ML estimates for real and hypothetical materials

ML-r2SCAN with HSE06 band edges run on c-BN(110) with a WB₂ overlayer (remark: this method failed a lab check) finished: electron barrier height = 2.9 eV
ML-r2SCAN with HSE06 band edges run on H-terminated diamond(111) with a Ru overlayer (remark: this method failed a lab check) finished: electron barrier height = 4.7 eV
ML-r2SCAN with HSE06 band edges run on H-terminated diamond(110) with a Zn overlayer (remark: this method failed a lab check) finished: electron barrier height = 4.9 eV
ML-r2SCAN with HSE06 band edges run on 6H-SiC(0001) with a Pd₂B overlayer (remark: this method failed a lab check) finished: electron barrier height = 1.3 eV
ML-r2SCAN with HSE06 band edges run on ZrCr2 on GaAs(110) (remark: this method failed a lab check) finished: electron barrier height = 0.5 eV
ML-r2SCAN with HSE06 band edges run on Re on AlGaN2(000-1) (remark: this method failed a lab check) finished: electron barrier height = 1.7 eV
ML-r2SCAN with HSE06 band edges run on InGaP₂(001) with a NbRh₃ overlayer (remark: this method failed a lab check) finished: electron barrier height = 0.8 eV
ML-r2SCAN with HSE06 band edges run on GaN(0001) with a Ti₅Si₃ overlayer (remark: this method failed a lab check) finished: electron barrier height = 0.2 eV
ML-r2SCAN with HSE06 band edges run on Si(110) with a NbAu₂ overlayer, with Bi segregation (remark: this method failed a lab check) finished: electron barrier height = 0.4 eV
ML-r2SCAN with HSE06 band edges run on Mo5Si3 on AlGaAs2(110) (remark: this method failed a lab check) finished: electron barrier height = 0.8 eV
ML-r2SCAN with HSE06 band edges run on c-BN(110) with a VRh₃ overlayer (remark: this method failed a lab check) finished: electron barrier height = 3.1 eV
ML-r2SCAN with HSE06 band edges run on β-Ga₂O₃(001) with a Pt₃Pb overlayer (remark: this method failed a lab check) finished: electron barrier height = 1.2 eV